ML-DFT-r2SCAN predicts that amorphous Si22.1Al8.2Ta5.3O53.4N10.9 (remark: a learned potential made the glass) has a ΔE_f of -2.6 eV per atom.
ML-DFT-r2SCAN gives the (10-11) surface of Ba3V2O8 in R-3m a surface energy per unit area of 0.6 J/m2.
ML-r2SCAN+rVV10 gives Ti3Se2 (2L) (remark: this method failed a lab check) a work of separation W_sep of 0.46 J/m2.
ML-r2SCAN+rVV10 gives a film of Rh (111) on NbN (001) (remark: this method failed a lab check) a W_sep of 3.5 J/m2.
ML-r2SCAN+rVV10 predicts that Ge4Pt3Se11 in I4/m (remark: without LO-TO splitting) has an ω_max(Γ) of 285 cm^-1.
ML-optB86b-vdW predicts that AsGe3LiTe5 in R3m has a predicted band gap E_g of 0.3 eV.
ML-r2SCAN+rVV10 predicts that Rb5Ba4Ta4N16 in Cmmm has a shear modulus G of 25 GPa.
ML-HSE06+SOC predicts that the InSb0.125As0.875/Al0.625In0.375As heterojunction (substrate: In0.75Al0.25As(001)) (remark: this method failed a lab check) has a conduction band offset (In0.375Al0.625As relative to InAs0.875Sb0.125) of 0.8 eV.
ML-r2SCAN+rVV10 with HSE06 band edges predicts that a vacant hydrogen site in AsCl8CsH2 in P-1 (remark: further charges may be stable) has a donor level (+/0) above E_v of 1.5 eV.
ML-HSE06+SOC gives the Si/Sn0.0625Ge0.9375 heterojunction (substrate: Ge(110)) (remark: this method failed a lab check) a valence band offset (Si relative to Ge0.9375Sn0.0625) of -0.7 eV.
ML-r2SCAN+rVV10 predicts that Ti in dilute solid solution in antimony in R-3m has an enthalpy of solution from the pure element of 0.7 eV.
ML-DFT-r2SCAN gives the Ta-Co-Ni compound TaCoNi2 in P4/mmm a Drude plasma frequency of 2.7 eV.
ML-DFT-r2SCAN predicts that CaCu2Se3SnTe in Cm has a m_h* of 0.8 m_e.
ML-DFT-r2SCAN predicts that Hf2Pd9Cu in P4/mmm has a Drude plasma frequency of 3.8 eV.
ML-r2SCAN+U predicts that Mg3MnO2(BO3)2 in C2/m (remark: without LO-TO splitting) has an ω_max(Γ) of 1436 cm^-1.
ML-DFT-r2SCAN gives the Cs-Al compound CsAl7 in R-3m an intrinsic resistivity at 300 K of 28 micro-ohm cm.
ML-DFT-r2SCAN predicts that the (112) surface of VRhAl2 in P4/mmm has a surface energy per unit area of 2.1 J/m2.
ML-r2SCAN+rVV10 with HSE06 band edges predicts that In(101) on Ga2O3(100) (β-gallia structure) has an electron barrier height of 0.3 eV.
ML-r2SCAN+rVV10 with HSE06 band edges predicts that TiN(001) on Li2CO3(001) (zabuyelite structure) has an electron barrier height of 2.0 eV.
an ML model of a dielectric-dependent hybrid+SOC gives SrHfO3/LaLuO3 on SrTiO3(001) (remark: this method failed a lab check) a valence band offset (SrHfO3 relative to LaLuO3) of -0.9 eV.
ML-DFT-r2SCAN gives IrNi2Sb9 in P4/mmm a Drude plasma frequency of 3.6 eV.
ML-DFT-r2SCAN gives the Hf-Al-Sn-Pd compound Hf15Al2Sn9Pd6 in P63/mcm an E_form of -0.6 eV per atom.
an ML model of a learned potential predicts that amorphous Sr20.7Si16.4Y6O45.5N11.4 has a mass per unit volume of 4.0 g/cm³.
ML-DFT-r2SCAN predicts that BaFeNbO5 (barium iron niobium oxide) in C2/c has a m_h* of 4 m_e.